Predictions of a model fitted to DFT (not first-principles results)

According to ML-r2SCAN+rVV10 with HSE06 band edges, cubic GaSb(110) with a cubic MgAu(110) overlayer (remark: this method failed a lab check) has a barrier height ΦBn of 0.51 eV.

According to ML-DFT-HSE06, Al on Ge's site in Ba2Zn2NiGe2PdO11 (C2/c) (remark: further charges may be stable) has a (-/0) level relative to the valence band maximum of 0.68 eV.

At the ML-DFT-r2SCAN level, Hf–Zr–Si–Ta–O glass (16.9 at.% Hf, 11.2 at.% Zr, 3.3 at.% Si, 1.7 at.% Ta and 66.9 at.% O) (remark: a learned potential made the glass) shows an ε(0) of 18.7.

At the ML-r2SCAN with hybrid band edges level, a-Si0.8Be0.2O1.8/4H-SiC (remark: a learned potential made the glass; this method failed a lab check) shows a conduction band offset (Si0.8Be0.2O1.8 relative to 4H-SiC) of 2.91 eV.

According to ML-DFT-HSE06, MgZr2Ga9 (P4/mmm) has a predicted band gap of 0.00 eV.

According to an ML model of the study of a defect (r2SCAN, against HSE06's band edges), the La_Ca defect in Ca2C3 (Fdd2) (remark: further charges may be stable) has a defect formation energy at mid-gap under the most favorable growth conditions of -0.14 eV.

At the ML-DFT-r2SCAN level, LiCu8 (P-1) shows a modulus of elasticity in shear of 48.5 GPa.

At the ML-DFT-r2SCAN level, the (111) surface of CuSnSb2Pd5Pt6 (P4/nbm) shows a vacuum work function of 4.75 eV.